## NaBTeO5 (C2/c)
ML-DFT (r2SCAN) results
shear modulus: 69 GPa

## TaIr3/Ga2AsSb(001) contact
ML-DFT (r2SCAN) results
interface energy: 1.23 J/m²

## As2C (Immm)
ML-hybrid DFT (HSE06) results
estimated band gap: 0.00 eV

## In0.8As0.15Se0.05 glass
ML-r2SCAN+rVV10 results
remark: a learned potential made the glass
density: 6.49 g/cm³

## Co7Mn7Ge8 (101) surface (P4/mmm)
ML-DFT (r2SCAN) results
surface energy: 1.51 J/m²

## Ge0.13Si0.27Te0.2Se0.03S0.37 glass
ML-r2SCAN+D3 results
remark: a learned potential made the glass
estimated gap without tail states: 1.82 eV

## MnZn2Te2 (F-43m)
ML-hybrid DFT (HSE06) results
estimated band gap: 2.18 eV

## Tl6Se2S (C2/m)
ML-r2SCAN+rVV10 results
energy of formation: -0.40 eV per atom